RbNa2Ta2AgO8 (P21/m) by ML-HSE06 → predicted min. direct gap 1.9 eV
AgTl2LuBr6 (silver thallium lutetium bromide) (P2_1/c, monoclinic) by ML-r2SCAN+rVV10 → predicted min. direct gap 3.5 eV
AgZnInTe3 (silver zinc indium telluride) (Cm, monoclinic) by ML-r2SCANh → predicted min. direct gap 1.1 eV
Ag2F6Ge (C2/m, monoclinic) by ML-r2SCAN+U → predicted min. direct gap 2.7 eV
BaMgCdSe3 (Cmcm) by ML-HSE06 → predicted min. direct gap 2.6 eV
Gd2Ni2O5 (gadolinium nickel oxide) (R32, rhombohedral) by ML-r2SCAN+U → predicted min. direct gap 2.8 eV
ReCl3 (R-3m) by ML-r2SCAN+rVV10 → predicted min. direct gap 1.0 eV
Ga2GeS4 (C2/m) by ML-HSE06 → predicted min. direct gap 1.8 eV